Approximate values from a learned model for materials that may not exist (not first-principles results):

Calculations on the ErAu/GaN(10-10) contact with ML-r2SCAN with HSE06 band edges (remark: this method failed a lab check; 4f levels left out) yield a φBn of 0.76 eV.

With an ML model of a dielectric-dependent hybrid + SOC, we obtain for PbTiO3/LaScO3 on KNbO3(001) (remark: this method failed a lab check) an Ec(LaScO₃) - Ec(PbTiO₃) of 2.80 eV.

With ML-r2SCAN+rVV10 with HSE06 band edges, we obtain for Be(0001) on SiO₂(001) (α-cristobalite type) a φBn of 3.03 eV.

Calculations on the (101) surface of NiP₂S₆Zn in Cc with ML-r2SCAN+rVV10 yield a specific surface energy of 0.40 J/m^2.